These calculated values have been blurred a little, so none is exact

approximate HSE06 run on monoclinic ZrO2, Al_Zr-V_O complex finished: binding energy of the complex formed via Al_Zr(-1) + v_O(0) → Al_Zr–v_O(-1) = 0.01 eV
approximate HSE06 run on wurtzite GaN, nearest-neighbor pair of a F interstitial and interstitial F (remark: the host may rearrange around F_i–F_i(+1); F_i can rearrange into a lower defect) finished: binding energy (positive if they attract) (F_i(0) + F_i(+1) → F_i–F_i(+1)) = 3.67 eV
approximate HSE06 run on 3C-SiC, first-neighbour pair formed by substitutional B on the C site and the C monovacancy finished: pair binding energy (B_C(-1) + v_C(+1) → B_C–v_C(0)) = 0.91 eV
approximate HSE06 run on InGaZnO4 (P2/m), Al on Ga's site next to Si on Ga's site, an ordered alloy finished: binding energy for Al_Ga(0) + Si_Ga(+1) → Al_Ga–Si_Ga(+1) = -0.16 eV
approximate HSE06 run on silicon, complex of S substituting for Si and a single Ge atom replacing Si at nearest-neighbour separation finished: neutral-state association energy = 0.28 eV
approximate HSE06 run on monoclinic HfO2 (P21/c), Mg on the Hf sublattice immediately neighbouring one Nb atom in place of a host Hf atom (remark: the host may rearrange around Mg_Hf–Nb_Hf(+1)) finished: transition level above valence band (+1/-1) = 0.97 eV
approximate HSE06 run on zinc-blende InP, substitutional Be on the In site immediately neighbouring Se on the P sublattice finished: binding energy in the neutral charge state = 1.39 eV
approximate HSE06 run on α-Al2O3 (R-3c), C on O's site next to Hf on Al's site finished: energy released by the reaction C_O(0) + Hf_Al(+1) → C_O–Hf_Al(+1) = 0.19 eV
approximate HSE06 run on α-quartz SiO2, empty O lattice site next to F occupying one O site (remark: F_O–v_O(+3) may not be converged) finished: energy released by the reaction F_O(+1) + v_O(+2) → F_O–v_O(+3) = -1.1 eV
approximate HSE06 run on HfZrO4 (Pc), substitutional Sc on the Hf sublattice paired with substitutional Ti on the Hf sublattice, an ordered alloy finished: binding energy (positive if they attract) (between neutral defects) = 0.21 eV
approximate HSE06 run on wurtzite AlN, nearest-neighbour configuration of Ca occupying one Al site and the Ga-on-Al substitution finished: +1/0 level, VBM-referenced = -0.09 eV
approximate HSE06 run on c-In2O3, first-neighbour pair formed by a single Sn atom replacing In and a single Si atom replacing In finished: binding energy of the pair in charge state +2 = 0.39 eV
approximate HSE06 run on zircon-type HfSiO4, Al occupying one Si site in the first coordination shell of Ti on the Hf sublattice finished: pair binding energy for a Fermi level at mid-gap = 0.1 eV
approximate HSE06 run on zinc-blende SiGe, C on the Si site paired with P substituting for Si, an ordered alloy (remark: C_Si–P_Si(+1) can rearrange into a lower defect; C_Si(0) can rearrange into a lower defect; P_Si(+1) can rearrange into a lower defect) finished: equilibrium binding energy at the conduction band's bottom = 0.26 eV